| crystal | symmetry | case | method | remark | result |
|---|---|---|---|---|---|
| Si0.94Sc0.06O1.15N0.54 glass | - | - | an ML model of a learned potential | - | mass density ρ_m 2.61 g cm⁻³ |
| In36Se26Te25Si13 glass | - | - | ML-r²SCAN+rVV10 | a learned potential made the glass | Young's modulus E 28.7 GPa |
| cubic YNiBi(110)/cubic AlP(110) heterointerface | - | - | ML-r²SCAN+rVV10 with HSE06 band edges | - | VBM of YNiBi relative to AlP 1.57 eV |
| Lu in contact with Si(001), with interfacial Se | - | - | ML-r2SCAN | - | interfacial energy -2.01 J/m2 |
| Zr6SiTe2 | Immm | - | ML-r2SCAN | - | B_0 110 GPa |
| Al2O3-SrO-La2O3 glass (molar ratio 31.9:58.2:9.9) | - | - | ML-r²SCAN+rVV10 | a learned potential made the glass | Young's modulus E 76 GPa |
| amorphous Ge11Se45In44 | - | - | ML-r2SCAN | a learned potential made the glass | static relative permittivity ε_r 23.4 |
| Nb4GeC3 | P63/mmc | - | ML-r2SCAN | - | resistivity ρ at 300 K 39.8 μΩ-cm |
| Sn2AgFe | P4/mmm | - | ML-r2SCAN | - | resistivity ρ at 300 K 26.3 μΩ-cm |
| Ba2As2S5 | Pca21 | - | ML-r²SCAN+rVV10 | - | hole effective mass m_h* 1.17 m_e |
| Mg3Ti4(301) surface | I4/mmm | - | ML-r2SCAN | - | electron work function 3.96 eV |
| ZrO2-La2O3 glass (molar ratio 80.2:19.8) | - | - | ML-r²SCAN with HSE06's shift | a learned potential made the glass; this method failed a lab check | predicted Tauc gap energy E_T 5.20 eV |
| Al7C3P3 | P63mc | (0001) surface | ML-RPBE | - | ΔE_ads(OH) at the RPBE level -0.08 eV |
| La16Cr2Ge10IrPt3 | I-4 | (121) surface | ML-r2SCAN | - | electron work function 3.02 eV |
| ML Bi2Se3/CuZn(110) interface | - | - | ML-r²SCAN+rVV10 with HSE06 band edges | this method failed a lab check | n-type barrier height -0.81 eV |
| Cs2GdWO4(PO4) | Ibca | - | ML-r²SCAN, quasi-harmonic to first order | - | r²SCAN orientation-averaged coefficient of linear thermal expansion at 300 K 13.5 ppm/°C |
| AuInSe2 | Ibam | (010) surface | ML-r²SCAN+rVV10 | - | surface formation energy 0.22 J/m2 |
| MgAs2O5 | P-1 | - | ML-r2SCAN | - | optical permittivity ε_opt 3.25 |
| Te42Se33Sb13Ge12 glass | - | - | ML-r²SCAN+D3 | a learned potential made the glass | per-atom formation energy -0.04 eV per atom |
| SrZr0.25Hf0.75O3–AgNbO3 heterointerface grown on BiAl0.75Ga0.25O3(001) | - | - | an ML model of a dielectric-dependent hybrid with spin–orbit coupling | this method failed a lab check | CBM of AgNbO3 relative to SrZr0.25Hf0.75O3 -2.72 eV |
| amorphous Ge9Si12Se60Ga19 | - | - | ML-HSE06 | a learned potential made the glass | predicted bandgap energy with band tails omitted 2.43 eV |
| Sc8Sb4O3(001) surface | C2/m | - | ML-r2SCAN | - | surface formation energy 0.57 J/m2 |
| sodium ditungstate | Cmce | neutral tungsten vacancy defect, W-rich | ML-r²SCAN+U | - | formation energy E_f 12.08 eV |
| Rb2GdYS4 | R-3m | neutral sulfur vacancy defect, S-rich | ML-r²SCAN+D4 | - | formation energy E_f 5.16 eV |